Q: What does ML-r2SCAN+rVV10 give for I4/mcm Hf2Si(101) on P-421c Pd4S(001) (remark: this method failed a lab check)?
A: The ideal work of separation (W_sep) is 4.79 J/m².

Q: What does ML-r2SCAN+rVV10 give for an antimony(0001)/TiW(110) [bcc (110)] stack (remark: this method failed a lab check)?
A: The ideal work of separation (W_sep) is 2.05 J/m².

Q: What does ML-r2SCAN+rVV10 give for a hafnium diselenide (0001)/La2Pd2O5(110) stack (remark: this method failed a lab check)?
A: The ideal work of separation (W_sep) is 0.61 J/m².

Q: What does ML-r2SCAN+rVV10 give for an A15 tungsten(100)/Ti3AlC(100) stack (remark: this method failed a lab check)?
A: The ideal work of separation (W_sep) is 4.97 J/m².

Task: estimate the ML-r2SCAN+rVV10 result for a lanthanum yttrium oxide (100)/tetragonal lead titanate (100) stack (remark: this method failed a lab check).
Answer: ideal work of separation (W_sep) 2.03 J/m²

Task: estimate the ML-r2SCAN+rVV10 result for a neodymium oxide (0001)/lanthanum oxyselenide (0001) stack (remark: this method failed a lab check).
Answer: ideal work of separation (W_sep) 2.12 J/m²

Q: What does ML-r2SCAN+rVV10 give for Fm-3m PrH2(111) on R-3m YOF(0001) (remark: this method failed a lab check)?
A: The ideal work of separation (W_sep) is 0.59 J/m².

Task: estimate the ML-r2SCAN+rVV10 result for R-3m Sr3V2O8(01-12) on R-3m Bi2Te3(0001) (remark: this method failed a lab check).
Answer: ideal work of separation (W_sep) 0.32 J/m²

Task: estimate the ML-r2SCAN+rVV10 result for a Pd3Te2(010)/cubic hafnium oxide (110) stack (remark: this method failed a lab check).
Answer: ideal work of separation (W_sep) 1.06 J/m²

Task: estimate the ML-r2SCAN+rVV10 result for a silver chloride (100)/CsS(010) stack (remark: this method failed a lab check).
Answer: ideal work of separation (W_sep) 0.59 J/m²

Task: estimate the ML-r2SCAN+rVV10 result for an yttrium phosphate (110)/strontium hydride (100) stack (remark: this method failed a lab check).
Answer: ideal work of separation (W_sep) 1.17 J/m²

Q: What does ML-r2SCAN+rVV10 give for a chromium(100)/YNiSb(100) stack (remark: this method failed a lab check)?
A: The ideal work of separation (W_sep) is 2.25 J/m².

Q: What does ML-r2SCAN+rVV10 give for a titanium diboride (0001)/potassium tetrachloroplatinate (111) stack (remark: this method failed a lab check)?
A: The ideal work of separation (W_sep) is 2.70 J/m².

Task: estimate the ML-r2SCAN+rVV10 result for a GST(0001)/cubic zirconia(110) stack (remark: this method failed a lab check).
Answer: ideal work of separation (W_sep) 0.46 J/m²

Task: estimate the ML-r2SCAN+rVV10 result for a titanium disilicide (001) (Fddd)/AlGa3N4(010) [wurtzite (11-20)] stack, lattice match 2 (remark: this method failed a lab check).
Answer: ideal work of separation (W_sep) 2.24 J/m²

Q: What does ML-r2SCAN+rVV10 give for a tantalum nitride (10-11) (P-62m)/CaTa4O11(10-12) stack (remark: this method failed a lab check)?
A: The ideal work of separation (W_sep) is 2.04 J/m².

Q: What does ML-r2SCAN+rVV10 give for a dimolybdenum carbide (010)/sodium selenide (111) stack (remark: this method failed a lab check)?
A: The ideal work of separation (W_sep) is 0.91 J/m².

Task: estimate the ML-r2SCAN+rVV10 result for a dinickel germanide (001)/barium hydride (100) stack (remark: this method failed a lab check).
Answer: ideal work of separation (W_sep) 1.93 J/m²

Q: What does ML-r2SCAN+rVV10 give for a gallium phosphide (110)/cobalt triantimonide (110) stack (remark: this method failed a lab check)?
A: The ideal work of separation (W_sep) is 1.24 J/m².

Q: What does ML-r2SCAN+rVV10 give for a HgIn(01-12)/zinc selenide (110) stack (remark: this method failed a lab check)?
A: The ideal work of separation (W_sep) is 0.48 J/m².

Q: What does ML-r2SCAN+rVV10 give for a hexagonal silicon nitride (10-10)/AuSn(0001) stack (remark: this method failed a lab check)?
A: The ideal work of separation (W_sep) is 1.91 J/m².

Task: estimate the ML-r2SCAN+rVV10 result for a potassium chloride (110)/strontium sulfide (100) stack (remark: this method failed a lab check).
Answer: ideal work of separation (W_sep) 0.37 J/m²

Task: estimate the ML-r2SCAN+rVV10 result for F-43m CdS(110) on Cmc21 Sr2Nb2O7(010), fit 2 (remark: this method failed a lab check).
Answer: ideal work of separation (W_sep) 0.64 J/m²

Q: What does ML-r2SCAN+rVV10 give for R3m InSe(0001) on P63mc AlN(10-10) (remark: this method failed a lab check)?
A: The ideal work of separation (W_sep) is 0.43 J/m².